compound & symmetry & functional & lowest unscreened intraband plasma energy over electric-field directions [eV] \\
\hline
MnCr$_{6}$Ga$_{3}$Mo$_{4}$Pd$_{12}$ & #63 & ML-r2SCAN & 1.97 \\
Ni$_{5}$AsS$_{2}$ & #139 & ML-r²SCAN+rVV10 & 1.50 \\
NbCoGa & P63/mmc & ML-r2SCAN & 3.37 \\
ThTeSi$_{2}$ & #63 & ML-r2SCAN & 1.37 \\
Mn$_{14}$FeTi & #123 & ML-r2SCAN & 3.16 \\
TaCoAl & #107 & ML-r2SCAN & 3.30 \\
ThLaSbN & #63 & ML-r2SCAN & 1.12 \\
Y$_{40}$Si$_{6}$Ge$_{5}$P$_{9}$Se$_{15}$ & #12 & ML-r²SCAN+rVV10 & 1.79 \\